## GaAl$_3$N$_4$ in I$\bar{4}$2m, (102) surface plane
ML-r2SCAN results
surface energy σ: 2.42 J/m2

## Sn2O(CCl2) in Pccn, Sn on Cl's site
ML-r²SCAN with HSE06 band edges results
remark: further charges may be stable
(0/-1) charge transition level above the VBM: 1.50 eV